Estimated by a model fitted to DFT

crystal & method & remark & work of separation W_sep [J/m2] \\
\hline
MgSe(100) covered by NaAlF4(010) & surrogate r2SCAN+rVV10 & - & 0.3 \\
CsBr(110) covered by CoCr2O4(110) & surrogate r2SCAN+rVV10 & - & 0.5 \\
Nb(110) covered by TiW(110) [bcc (110)] & surrogate r2SCAN+rVV10 & - & 5.4 \\
Pnma P2O5(100) on I4/mmm Ba2HfS4(001) & surrogate r2SCAN+rVV10 & - & 0.3 \\
Pt(111) on MoC(10−11) (tungsten carbide structure) & surrogate r2SCAN+rVV10 & this method has passed no lab check, and failed one on pairs that react & 4.3 \\
α-W(111) covered by TiIr3(110) & surrogate r2SCAN+rVV10 & - & 6.5 \\
P-6m2 TaN(11-20) on Fm-3m CoSi2(110) & surrogate r2SCAN+rVV10 & - & 3.3 \\
Al(001) on a TiAl-terminated antiperovskite-type Ti3AlC(111) substrate & surrogate r2SCAN+rVV10 & this method has passed no lab check, and failed one on pairs that react & 3.3 \\
C2/m CuAl(001) on Im-3m Fe(110) & surrogate r2SCAN+rVV10 & - & 3.6 \\
Sr2TiO4(001) covered by Ca2ZnN2(001) & surrogate r2SCAN+rVV10 & - & 0.7 \\
LuNbO4(010) covered by CaGeN2(110) & surrogate r2SCAN+rVV10 & - & 1.2 \\
W(110) on an Al-terminated 211 MAX-type Ti2AlN(0001) substrate & surrogate r2SCAN+rVV10 & this method has passed no lab check, and failed one on pairs that react & 4.8 \\
Ca3Ti2O7(100) covered by TiIr3(100) & surrogate r2SCAN+rVV10 & this method failed a lab check: work of separation & 2.3 \\
AlInAs2(001) [zincblende (100)] covered by CoGe2(110) & surrogate r2SCAN+rVV10 & this method failed a lab check: work of separation & 1.6 \\
TaSi2(10-10) covered by ThNi2(10-11) & surrogate r2SCAN+rVV10 & - & 3.6 \\
Ni(100) covered by LiPd(0001) & surrogate r2SCAN+rVV10 & - & 3.5 \\
Cu2ZnSiS4(110) covered by Ag3Sn(001) & surrogate r2SCAN+rVV10 & this method failed a lab check: work of separation & 0.5 \\
ZrB12(110) covered by TiN(100) & surrogate r2SCAN+rVV10 & - & 2.3 \\
P63/mmc V2GaC(0001) on I-42d AgAlTe2(110) & surrogate r2SCAN+rVV10 & this method failed a lab check: work of separation & 2.4 \\
MgCu2(100) covered by Ca(100) & surrogate r2SCAN+rVV10 & - & 1.9 \\
Nb3Au(111) covered by TiGa3(001) & surrogate r2SCAN+rVV10 & - & 3.4 \\
PtS(112) covered by Re(0001) & surrogate r2SCAN+rVV10 & this method failed a lab check: work of separation & 2.9 \\
I4/m Zr5Te4(110) on Pnma ZrPtGe(100) & surrogate r2SCAN+rVV10 & - & 2.2 \\
Li2CeN2(0001) covered by W2C(101) & surrogate r2SCAN+rVV10 & this method failed a lab check: work of separation & 2.2 \\